Answer: the room-temperature ML-estimated Debye temperature of CeRh0.02Ir2.98 is 148 kelvin.

Answer: the room-temperature ML-estimated Poisson's ratio of B3H20O3N3 is 0.24.

Answer: the room-temperature ML-estimated lattice constant a of Ti4.408Mn0.7Ge2.165Al0.727 (#193) is 0.925 nm.

Answer: the room-temperature ML-estimated volume per atom of K2NbAgO4 is 18.01 Å³.

Answer: the room-temperature ML-estimated bulk modulus of Bi3Ag2F11 is 66 GPa.

Answer: the room-temperature ML-estimated band gap of Li2Rb2GeS4 is 3.0 electron volts.

Answer: the room-temperature ML-estimated band gap of GdAsS4 [#142] is 2.3 electron volts.

Answer: the room-temperature ML-estimated band gap of Cu6Ga3Al3C6S20 is 3.1 electron volts.

Answer: the room-temperature ML-estimated Debye temperature of P-1 Sr7K2P12Pb2O40 is 330 kelvin.

Answer: the room-temperature ML-estimated elastic stiffness c_11 of PdMoY is 224 GPa.

Answer: the room-temperature ML-estimated optical refractive index of NiNa2Se2O6 is 1.78.

Answer: the room-temperature ML-estimated bulk modulus of CsTl0.9Br0.03Cl2.97 is 17.2 GPa.

Answer: the room-temperature ML-estimated melting point T_m of C2/c SrMg(SiO3)2 is 1518 kelvins.

Answer: the room-temperature ML-estimated Young's modulus of Fe0.8Ge0.2 is 156 GPa.

Answer: the room-temperature ML-estimated band gap of Ge0.2Te0.18Pb0.82Se0.8 is 0.30 electron volts.

Answer: the room-temperature ML-estimated bulk modulus of Ge2Sb2S5 is 37.5 GPa.